1. NaNiF3 (space group Pnma): ML-r²SCAN highest longitudinal phonon frequency at gamma 541 cm-1
2. LaZn2Mg2 (space group C2/m, no. 12): ML-r²SCAN reflectance (550 nm) 60.5 %